Values estimated by a neural network for possibly hypothetical materials (not simulated directly).

[ML-r2SCAN] scandium aluminum iridium oxide (Sc₂AlIrO₆) (C222₁): θD (from mean phonon frequency) = 769 K
[ML-r2SCAN] In₂TeMoAu (Immm): θD (from mean phonon frequency) = 222 K
[ML-r2SCAN] scandium nickel antimonide (Sc₃Ni₄Sb₄) (Immm): θD (from mean phonon frequency) = 301 K
[ML-r2SCAN] radium magnesium oxide (RaMgO₂) (P3₁21): θD (from mean phonon frequency) = 547 K